ML-r2SCAN gives the (110) face of K3ErS3O12 in P-1, No. 2 (remark: 4f levels left out) an IP of 6.39 eV. ML-r²SCAN+rVV10 gives Al(111) (Fm-3m)/Lu2Ti2O7(110) (Fd-3m) (remark: this method failed a lab check) a work of separation of 0.84 J m⁻². ML-HSE06 gives SrCaZn3As2Pd2O14 in Pm a high-frequency relative permittivity of 4.78. ML-r2SCAN predicts that YAl3Zr5 in P63/mcm, No. 193 (remark: without LO-TO splitting) has a highest optical phonon frequency at Γ of 320 cm-1. ML-r²SCAN with HSE06's shift gives amorphous Al40Sr38Mo22 oxide (remark: a learned potential made the glass; this method failed a lab check) a predicted Tauc bandgap Eg of 4.37 eV. ML-r2SCAN gives BaLiO2 in Amm2, No. 38 a predicted bandgap energy of 2.55 eV. ML-GW (G0W0 from r²SCAN) predicts that CaO2 in I4/mmm has a predicted bandgap energy of 6.36 eV. ML-r2SCAN predicts that the (101) face of Tm2Ge2O7 (thulium pyrogermanate) in P1, No. 1 has a specific surface energy of 1.20 J m⁻².